Estimated by a model fitted to DFT

| compound | method | remark | work of separation [J m⁻²] |
|---|---|---|---|
| cubic Laves phase ScNi2(100)/fcc Pd(100) interface | surrogate r2SCAN+rVV10 | - | 4.74 |
| orthorhombic Sr2Sn(001)/tetragonal MnO2(101) interface | surrogate r2SCAN+rVV10 | - | 2.56 |
| Cmcm SrSn(010) on Pmc21 AlGaN2(100) [wurtzite (11-20)] | surrogate r2SCAN+rVV10 | this method failed a lab check: work of separation | 0.9 |
| anti-Ruddlesden-Popper Ca4P2O(001)/tetragonal K2PtCl4(001) interface | surrogate r2SCAN+rVV10 | - | 0.32 |
| cubic ZrRh3(111)/trigonal HfS2(0001) interface | surrogate r2SCAN+rVV10 | this method failed a lab check: work of separation | 1.7 |
| L12 NbIr3(100)/cubic FeCo(110) interface | surrogate r2SCAN+rVV10 | - | 5.15 |
| hexagonal Ti2InN(0001)/rhombohedral Y2C(10-14) interface | surrogate r2SCAN+rVV10 | - | 2.74 |
| interface between Mo(110) and LiAlO2(100) (γ-LiAlO2 type) | surrogate r2SCAN+rVV10 | this method failed a lab check: a work of adhesion's change between two substrates | 1.17 |
| orthorhombic AuSn4(010)/bcc Cr(100) interface | surrogate r2SCAN+rVV10 | - | 2.64 |
| L12 NbIr3(110)/hexagonal Zr5Ge3(10-10) interface | surrogate r2SCAN+rVV10 | - | 5.4 |
| orthorhombic SrZnO2(001)/hexagonal perovskite Ba5Ta4O15(0001) interface | surrogate r2SCAN+rVV10 | - | 0.72 |
| interface between Cu(001) and YSi(010) (CrB type) | surrogate r2SCAN+rVV10 | this method has passed no lab check, and failed one on pairs that react | 2.25 |
| Cmcm YGe3(010) on Fm-3m YN(100) | surrogate r2SCAN+rVV10 | this method failed a lab check: work of separation | 1.13 |
| cubic HfW2(100)/CsCl-type HoHg(110) interface | surrogate r2SCAN+rVV10 | - | 3.44 |
| C15 YRh2(100)/cubic HfN(100) interface | surrogate r2SCAN+rVV10 | - | 2.81 |
| orthorhombic PdSe2(001)/cubic ZnGa2O4(100) interface | surrogate r2SCAN+rVV10 | - | 0.58 |
| L12 NbIr3(100)/orthorhombic CaZrO3(100) interface | surrogate r2SCAN+rVV10 | this method failed a lab check: work of separation | 2.36 |
| Fm-3m CoSi2(110) on Pa-3 FeS2(100) | surrogate r2SCAN+rVV10 | this method failed a lab check: work of separation | 1.63 |
| I4/mcm Cr5B3(001) on Pm-3m LaAlO3(100) | surrogate r2SCAN+rVV10 | this method failed a lab check: work of separation | 2.73 |
| trigonal Sc2C(0001)/tetragonal Cu2CdGeSe4(001) interface | surrogate r2SCAN+rVV10 | this method failed a lab check: work of separation | 2.49 |
| L21 Co2FeAl(100)/orthorhombic KO(111) interface | surrogate r2SCAN+rVV10 | this method failed a lab check: work of separation | 0.39 |
| L12 ScRh3(110)/orthorhombic SrH2(100) interface | surrogate r2SCAN+rVV10 | this method failed a lab check: work of separation | 2.15 |
| Fd-3m PrMg2(110) on Pnnm PtGe2(101) | surrogate r2SCAN+rVV10 | - | 2.75 |
| rhombohedral Ni3S2(01-12)/tetragonal CdSnP2(110) interface | surrogate r2SCAN+rVV10 | this method failed a lab check: work of separation | 1.38 |